Estimates from a network trained on simulations for real and hypothetical materials:

Within ML-r2SCAN+D3, a-Ga–Ge–Si–Se (6 at.% Ga, 13 at.% Ge, 38 at.% Si and 43 at.% Se) (remark: a learned potential made the glass) is found to have an energy of formation (E_form) of -0.22 eV atom⁻¹.
Within ML-r2SCAN+rVV10, K2CaTlAg5Cl12 (P4/mbm) is found to have an enthalpy of formation of -1.32 eV atom⁻¹.